Estimates, from a fitted model

For each compound: ML-estimated band gap [eV]; ML-estimated bulk modulus B [GPa]; ML-estimated elastic modulus [GPa]
GeMoO3: 2.15 91 116
La2NaO6P: 5.70 109 129
Bi6Cs2Ge3Te14 (P-3m1): 0.26 27.2 39.3
Ba2CoO6S: 3.27 76 93
CsHgS3Sb: 2.30 18.7 25.9
Y0.8Ga1.2O3: 4.98 178 233
Al2BiKO5: 3.75 63 91
CdS0.85Se0.15 (P63mc): 2.24 60 47.9
Cs2AgBiBr4.1I1.9: 2.18 21.6 22.5
F0.1H0.9CS (P21/c): 2.24 10.8 13.8
F2O6Rb2Se2Zr (Cmce): 4.77 30.8 47.7
CsP2S8Ta (C2/m): 2.22 13.9 21.9
CuNbO4Rb2: 3.12 37.4 38.4
Al0.1Ga0.9N: 3.55 200 276
AgLa0.94Ce0.06SiS4: 3.09 54 62
Ba2O7Sb2: 3.83 131 182